Properties predicted by machine learning for possibly hypothetical materials (not first-principles results)

Q: What does ML-HSE06 give for SrCa2Zr9Ga2 in I4mm?
A: The estimated band gap is 0.00 eV.

Q: What does ML-HSE06 give for Ag5SbS4Cl2 in Amm2?
A: The estimated band gap is 1.57 eV.

Task: estimate the ML-HSE06 result for Na₂LiScCl₆ in R3.
Answer: estimated band gap 5.65 eV

Q: What does ML-HSE06 give for Eu₂LaTaO₆ in P2₁/c?
A: The estimated band gap is 2.10 eV.

Task: estimate the ML-HSE06 result for LiAl₂AgGe₄O₁₁ in P-1.
Answer: estimated band gap 3.56 eV

Q: What does ML-HSE06 give for Ca(O₂)Br in C2/m?
A: The estimated band gap is 1.66 eV.

Task: estimate the ML-HSE06 result for C10H11NO in P-1.
Answer: estimated band gap 4.09 eV

Q: What does ML-HSE06 give for C14H19N in P-1?
A: The estimated band gap is 4.34 eV.

Q: What does ML-HSE06 give for Sc₇F₁₀ in C2/m?
A: The estimated band gap is 0.70 eV.

Task: estimate the ML-HSE06 result for Al₂AmSe₄ in Cccm.
Answer: estimated band gap 2.24 eV

Task: estimate the ML-HSE06 result for LiLa₃SnS₇ in P6₃.
Answer: estimated band gap 3.12 eV

Task: estimate the ML-HSE06+D3 result for CdInAsTe in Pmm2.
Answer: estimated band gap 0.64 eV

Q: What does ML-G0W0 from HSE06 with spin-orbit coupling give for Mg₄CdTe₅ in C2/m?
A: The estimated band gap is 1.40 eV.

Task: estimate the ML-HSE06 result for K₂Th₃P₅HO₂₀ in P-1.
Answer: estimated band gap 7.04 eV

Task: estimate the ML-HSE06 result for Tl₂Cu₂ThTe₄ in C2/m.
Answer: estimated band gap 1.14 eV

Q: What does ML-HSE06 give for BiCd₂O₂(BO₃) in P2/m?
A: The estimated band gap is 3.43 eV.

Q: What does ML-HSE06 give for Cu₂RhInO₄ in R-3m?
A: The estimated band gap is 2.08 eV.

Task: estimate the ML-HSE06 result for La₃LuPt₄O₁₄ in R-3m.
Answer: estimated band gap 2.88 eV

Task: estimate the ML-HSE06 result for Ca₂MnVO₄ in P2/m.
Answer: estimated band gap 3.01 eV

Task: estimate the ML-GW (G0W0 from HSE06) result for zinc silicon diarsenide in I-42d.
Answer: estimated band gap 2.05 eV

Task: estimate the ML-HSE06 result for BaCd2WN4 in I-42m.
Answer: estimated band gap 2.14 eV

Q: What does ML-HSE06 give for Ba₃Al₄In₃B₂O₁₈ in Cc?
A: The estimated band gap is 1.29 eV.

Task: estimate the ML-HSE06 result for Sr4MgSn4RuO12 in P-1.
Answer: estimated band gap 1.50 eV

Q: What does an ML model of an optimally tuned hybrid with spin-orbit coupling give for CsNa₂AuI₂ in P2₁/c?
A: The estimated band gap is 3.93 eV.